Estimates for ideal, clean interfaces

When tetragonal Cr5B3 (001)/L10 NbIr (100) is calculated with ML-predicted r2SCAN+rVV10, the work of separation is 5.47 J/m².